Q: What does ML-r2SCAN with HSE06 band edges give for YSb on diamond(111) (remark: this method failed a lab check)?
A: The electron barrier is 4.0 eV.

Q: What does ML-r2SCAN with HSE06 band edges give for a NbB₂/β-Ga₂O₃(001) stack (remark: this method failed a lab check)?
A: The electron barrier is 0.3 eV.

Q: What does ML-r2SCAN with HSE06 band edges give for ZrNi2Ga on InAlAs2(001) (remark: this method failed a lab check)?
A: The electron barrier is 0.4 eV.

Q: What does ML-r2SCAN with HSE06 band edges give for a Ni₂Si/AlN(0001̄) stack (remark: this method failed a lab check)?
A: The electron barrier is 2.6 eV.